According to ML-r2SCAN meta-GGA, Co<sub>0.69</sub>Au<sub>0.28</sub>Ta<sub>0.03</sub> glass (remark: a learned potential made the glass) has an E<sub>form</sub> of 0.13 eV/atom. At the ML-r²SCAN+rVV10 level, a stack of two NiGeTe monolayers (remark: this method failed a lab check) shows a work of adhesion of 0.481 J m-2. According to ML-r2SCAN meta-GGA, CGa<sub>2</sub>Pd<sub>2</sub>Y<sub>2</sub> (#12) has a Drude plasma energy ħΩ_p of 3.92 eV. At the ML-r²SCAN+rVV10 with HSE06 band edges level, orthorhombic FeSe<sub>2</sub>(101) with a MAX-phase Ti<sub>2</sub>GaN(0001) overlayer (remark: this method failed a lab check) shows a Φ<sub>Bn</sub> of 1.01 eV. According to ML-r2SCAN meta-GGA, C<sub>2</sub>ScW (#166) has an intrinsic resistivity at 300 K of 60 uOhm cm. At the ML-r²SCAN+rVV10 with HSE06 band edges level, an α-AlAsO<sub>4</sub>(0001)/orthorhombic Sb<sub>2</sub>S<sub>3</sub>(100) stack shows a valence band step from Sb<sub>2</sub>S<sub>3</sub> to AlAsO<sub>4</sub> of -3.05 eV. At the ML-HSE06+SOC level, AlSb/In0.5Ga0.5P on Al0.0625Ga0.9375As0.625Sb0.375(001) (remark: this method failed a lab check) shows a conduction band step from AlSb to In<sub>0.5</sub>Ga<sub>0.5</sub>P of -0.24 eV. According to ML-r2SCAN meta-GGA, GdO<sub>3</sub>Ru (#62) has a bulk elastic modulus of 204 GPa. According to ML-HSE06 hybrid DFT, an O interstitial (O<sub>i</sub>) in scandium(III) iodate (Sc(IO<sub>3</sub>)<sub>3</sub>) (#14) (remark: further charges may be stable) has a transition level ε(+/0) measured from the VBM of 1.48 eV. According to ML-r2SCAN meta-GGA, Fe<sub>0.65</sub>P<sub>0.24</sub>B<sub>0.11</sub> glass (remark: a learned potential made the glass) has an E<sub>form</sub> of -0.11 eV/atom. At the ML-HSE06 hybrid DFT level, Th2ScP2ON (R3m) shows a high-frequency dielectric constant of 10.0. According to ML-r2SCAN meta-GGA, a dilute Ag solute in Ta (Im-3m) has an impurity solution energy relative to its pure element of 1.00 eV. At the ML-r2SCAN meta-GGA level, Sn at infinite dilution in metallic rhodium (Rh) shows an impurity solution energy relative to its pure element of -0.70 eV. At the ML-r2SCAN meta-GGA level, Ca<sub>2</sub>Ge<sub>3</sub>Zn (#194) shows a bulk elastic modulus of 58 GPa. At the ML-r2SCAN meta-GGA level, FeNi<sub>12</sub>Pd<sub>14</sub>Rh<sub>5</sub> (#6) shows a bulk elastic modulus of 199 GPa. According to ML-r²SCAN with HSE06 band edges, an O-for-Sb substitution (O<sub>Sb</sub>) in AgCaSb (#62) (remark: further charges may be stable) has a transition level ε(+/0) measured from the VBM of 0.03 eV. According to ML-r²SCAN+U, trigonal DyFe3(AcO3)4 (P3_121, trigonal) has an effective mass (holes) of 1.93 mₑ. At the ML-r²SCAN+rVV10 with HSE06 band edges level, 1L-PdS<sub>2</sub> contacted by Pt<sub>3</sub>Sn(111) (remark: this method failed a lab check) shows a Φ<sub>Bn</sub> of 0.66 eV. According to ML-r²SCAN with HSE06 band edges, La3In on Ga2AsSb(001) (remark: this method failed a lab check) has a Φ<sub>Bn</sub> of -0.21 eV. According to ML-r2SCAN meta-GGA, S<sub>6</sub>Sr<sub>5</sub>Zn (#12) has a static dielectric constant of 23.2. At the ML-r²SCAN with HSE06's shift level, amorphous Ge95Ca5 oxynitride with 55% N (remark: a learned potential made the glass; this method failed a lab check) shows an estimated Tauc-plot optical bandgap of 3.27 eV. According to ML-r2SCAN meta-GGA, Ag2Fe (Cmcm) (remark: without LO-TO splitting) has a highest optical phonon frequency at Γ of 222 cm-1. At the ML-r²SCAN+rVV10 level, the (100) surface of In<sub>2</sub>SSe<sub>2</sub> (#109) shows a surface formation energy of 0.47 J m-2. According to ML-r2SCAN meta-GGA, the (100) surface of FeLaSi<sub>3</sub> (#107) has a work function φ of 3.84 eV.